AlInGe4 (C2/m), neutral Ge monovacancy, Ge-rich regime by ML-r²SCAN → formation energy E_f 1.39 eV
glassy Si23.7Al5Nb4.7O66.6 by ML-r²SCAN (remark: a learned potential made the glass) → estimated Eg including tail states 3.46 eV
SrNd2Se4 (Pnma), neutral Se monovacancy, Se-rich regime by ML-r²SCAN+rVV10 → formation energy E_f 4.31 eV
B-terminated aluminium diboride-structured HfB2(0001) with a Bi(0001) overlayer by ML-r²SCAN+rVV10 (remark: this method failed a lab check) → work of separation (WoS) 1.44 J/m2
glassy scandium-tellurium-sulfur (8 at.% Sc, 84 at.% Te and 8 at.% S) by ML-r²SCAN+rVV10 (remark: a learned potential made the glass) → Young's modulus 20.6 GPa
Sc2Br3Cl2 (P-6m2) by ML-r²SCAN+rVV10 → κL (avg., isotopically pure, 300 K, r2SCAN-BTE) 3.6 W/mK
Ag2MgSiTe4 (I-42m), Bi dopant on a Te site by an ML model of the study of a defect (r²SCAN+rVV10, against HSE06's band edges) (remark: further charges may be stable) → mid-gap defect formation energy in the most favourable chemical-potential limit 1.80 eV
BaCa4P8 (C2/m), Ge dopant on a P site by ML-HSE (remark: further charges may be stable) → (+1/0) defect level above the top of the valence band 0.15 eV
1L phosphorene/ZrSiSe by ML-r²SCAN+rVV10 → work of adhesion W_adh for rigid separation 0.30 J/m2
amorphous Ga81Al19 oxynitride with 18% N by ML-r²SCAN (remark: a learned potential made the glass) → form. energy -2.10 eV/atom
C2/m In2Ge2O7(110) on P21/c TiO2(11-1) by ML-r²SCAN+rVV10 (remark: this method failed a lab check) → work of interfacial separation 1.36 J/m2
glassy La2S3 by ML-r²SCAN+rVV10 (remark: a learned potential made the glass) → energy of formation from the elements -2.24 eV/atom
SrCO3 (R-3), (0001) facet, from the bulk band edges by ML-r²SCAN → IP 5.45 eV
a-HfO2–largely disordered NbPt interface by ML-r²SCAN (remark: a learned potential made the glass) → work of adhesion Wad for rigid separation 3.53 J/m2
V2B3(010) on top of RuAs2(101) by ML-r²SCAN+rVV10 with HSE06 band edges (remark: this method failed a lab check) → n-SBH 0.39 eV
glassy Ti20.4Na13.2Hf6.4O60.1 by ML-r²SCAN (remark: a learned potential made the glass) → low-frequency dielectric constant 18.6